Learned estimates of DFT results for possibly hypothetical materials

ML-r2SCAN run on SrBa3Cu (P21/m), (10-1) surface finished: E_vac − EF = 2.4 eV
ML-r2SCAN run on NaCl-type titanium monosulphide, neutral Ti vacancy, Ti-rich growth conditions finished: defect formation enthalpy ΔHf = 0.0 eV
ML-r2SCAN with HSE06 band edges run on Pd3P/3C-SiC(110) Schottky junction (remark: this method failed a lab check) finished: Schottky barrier to the conduction band = 0.6 eV
ML-HSE06 run on GeK2O4Sr (I-4, No. 82) finished: predicted energy band gap = 4.9 eV